ML-r2SCAN meta-GGA gives SrZnO2 (Pnma) a hole mass of 2.24 m_e. ML-r2SCAN meta-GGA predicts that PaMg₂Tl₃S₆ (P2₁/m) has a hole mass of 0.79 m_e. ML-r2SCAN+rVV10 gives Be₃U₃RaCs₃Se₁₁ (C2) a hole mass of 8.5 m_e. an ML model of a calculation of effective masses (r2SCAN on HSE06's structure, without spin-orbit coupling) predicts that InNa₂BS₄ (Pc) has a mean hole mass of 1.64 mₑ. ML-r2SCAN+rVV10 gives C₁₀H₁₂MnN₂O₈S₂ (P2₁/c) a hole mass of 16.1 m_e. ML-r2SCAN+rVV10 predicts that AlGaCdSe₃O (P1) has a hole mass of 1.03 m_e. ML-r2SCAN+U+rVV10 predicts that IrSr₂Cl₆ (P2₁/c) has a hole mass of 9.4 m_e. ML-r2SCAN+rVV10 predicts that Pd₂SeN₄O₃ (I4/mcm) has a hole mass of 1.84 m_e.